Output of a DFT surrogate for real and hypothetical materials:

According to ML-r2SCAN+rVV10, InSe(0001) [P6₃/mmc] on Cu(110) (remark: this method failed a lab check) has a work of separation of 0.94 J/m².